# A fitted model's guesses

an ML model of the study of a defect (r2SCAN, against HSE06's band edges) run on hexagonal Mg3BN3, interstitial Fe (Fe_{i}) (remark: further charges may be stable) finished: defect's formation energy in mid-gap, under the growth that favours it = 2.5 eV
ML-r2SCAN with HSE06 band edges run on BeZnSe2 (space group Pna2_1), Er at the Zn position (Er_{Zn}), in the growth limit that most favours this defect (remark: further charges may be stable) finished: formation energy with Fermi level in mid gap = 1.9 eV
ML-r2SCAN+rVV10 with HSE06 band edges run on HgBeTe2 (space group I-42d), vacancy on the Hg sublattice (V_{Hg}), in the growth limit that most favours this defect (remark: further charges may be stable) finished: formation energy with Fermi level in mid gap = 0.2 eV
ML-r2SCAN with HSE06 band edges run on Ga2Ag2SeS3 (space group C2), Mg at the Ga position (Mg_{Ga}), in the growth limit that most favours this defect (remark: further charges may be stable) finished: formation energy with Fermi level in mid gap = 0.4 eV
an ML model of the study of a defect (r2SCAN, against HSE06's band edges) run on Y2SiO5 (space group Pnma), interstitial Ag (Ag_{i}) (remark: further charges may be stable) finished: defect's formation energy in mid-gap, under the growth that favours it = 3.8 eV
an ML model of the study of a defect (r2SCAN, against HSE06's band edges) run on SnGe2O6 (space group C2/c), interstitial Cu (remark: further charges may be stable) finished: defect's formation energy in mid-gap, under the growth that favours it = -0.2 eV
ML-r2SCAN+rVV10 with HSE06 band edges run on GeSb2Te4 (space group R3m), vacancy on the Te sublattice (V_{Te}), in the growth limit that most favours this defect (remark: further charges may be stable) finished: formation energy with Fermi level in mid gap = 1.4 eV
ML-r2SCAN with HSE06 band edges run on cubic Mg3N2, interstitial Mg (Mg_{i}), in the growth limit that most favours this defect (remark: further charges may be stable) finished: formation energy with Fermi level in mid gap = 0.3 eV